Machine-learning estimates, not calculations

With surrogate r²SCAN+rVV10, we obtain for Pt3Sn(111) on TiAl-ended Ti3AlN(001) (antiperovskite structure) (remark: this method has passed no lab check, and failed one on pairs that react) a reversible work per unit area to separate the interface into two free surfaces of 3.73 J/m^2.

Calculations on the tetragonal MoO$_{2}$ (101)/cubic LiGa (111) interface with surrogate r²SCAN+rVV10 yield a work per unit area to separate the interface into two free surfaces of 2.16 J/m^2.